According to ML-G0W0 with spin-orbit coupling, ZnIn4As4Se (R3m) has a predicted band gap of 0.39 eV. According to ML-r²SCAN+rVV10, MnP2O6 (C2/c) has a hole mass of 16.2 m_e.